Surrogate-model predictions

- quartz-type GeO2, N interstitial carrying total charge -3: surrogate r2SCAN activation energy for migration 1.57 eV
- GaN in P63mc, Ti migration by the interstitial mechanism, wurtzite, charge +4: ML-r2SCAN diffusion barrier 1.68 eV
- β-Ga2O3, Zr_Ga-Li_i complex: ML-estimated HSE06 fixed-charge binding energy (q = +2) -0.39 eV
- diamond cubic Si in Fd-3m, complex of interstitial Si and a Si atom at an interstitial site: ML-estimated HSE06 reaction energy gain for Si_i(0) + Si_i(+1) → Si_i–Si_i(+1) 3.39 eV
- 3C-SiC, N_C-Pd_Si pair: ML-predicted HSE06 binding energy (positive if they attract) (N_C(+1) + Pd_Si(0) → N_C–Pd_Si(+1)) 0.51 eV
- Hf0.5Zr0.5O2 in hafnia's polar orthorhombic form, with Hf and Zr in alternate (001) planes, B on Zr's site next to C on Zr's site: ML-estimated HSE06 complex binding energy with E_F at the host's own trapped hole's level 1.21 eV
- monoclinic ZrO2, Ta on Zr's site next to interstitial Cu: estimated HSE06 (remark: shallow levels aren't counted) energy of the +2/+1 transition above the valence band top 4.26 eV
- monoclinic HfO2, interstitial H atom paired with the Ti_Hf substitutional defect at nearest-neighbour distance: ML-HSE06 binding energy of the complex formed via Ti_Hf(0) + H_i(+1) → Ti_Hf–H_i(+1) 0.2 eV